Estimates for ideal, clean interfaces

Crystal & Theory & Remark & Work of separation [J/m²] \\
\hline
film of Fe(110) on Si-terminated W5Si3(110) & ML-r²SCAN+rVV10 & this method has passed no lab check, and failed one on pairs that react & 4.4 \\
R-3m CsICl2(10-11) on F-43m ScNiBi(110) & ML-r²SCAN+rVV10 & - & 2 \\
cubic NdTe(100) with a hexagonal Zn(10-10) overlayer & ML-r²SCAN+rVV10 & - & 1.2 \\
tetragonal CaGeN2(001) with a monoclinic Ni3Sn4(100) overlayer & ML-r²SCAN+rVV10 & this method failed a lab check: work of separation & 2 \\
Cmc21 WP2(010) on Im-3m Nb(100) & ML-r²SCAN+rVV10 & - & 4.8 \\
I4/m Hf5Te4(110) on Im-3m Fe(110) & ML-r²SCAN+rVV10 & - & 2.2 \\
orthorhombic ZnCl2(110) with a tetragonal Ba2CaWO6(101) overlayer & ML-r²SCAN+rVV10 & - & 0.5 \\
hexagonal CaIn2P2(0001) with a cubic Rb2PtCl6(100) overlayer & ML-r²SCAN+rVV10 & - & 0.3 \\
I4/mmm ZrH2(101) on P63/mmc CuS(0001) & ML-r²SCAN+rVV10 & - & 1.8 \\
cubic Li2O(111) with a cubic Ag(111) overlayer & ML-r²SCAN+rVV10 & this method failed a lab check: work of separation & 0.6 \\
hexagonal AlN(10-10) with a cubic PbS(100) overlayer & ML-r²SCAN+rVV10 & - & 1.1 \\
tetragonal HfO2(001) with a cubic Co3O4(100) overlayer & ML-r²SCAN+rVV10 & - & 1.8 \\